Machine-learning estimates, not calculations

With ML-r²SCAN+rVV10, we obtain for P63/mcm Zr5Si3(10-11) on Fm-3m Pt(111) a work of interfacial separation of 5 J m⁻². Calculations on a film of PbO (100) on Ca4As2O (101) with ML-r²SCAN+rVV10 yield a work of interfacial separation of 0.6 J m⁻².